Machine-learning estimates (not calculations):

Q: What does ML-r²SCAN+rVV10 give for monolayer GaTe on Sb(01-12)?
A: The unrelaxed work of separation W_sep is 0.29 J m⁻².

Q: What does ML-r2SCAN give for the (211) surface of BiCo (space group Pmma)?
A: The specific surface energy is 0.32 J m⁻².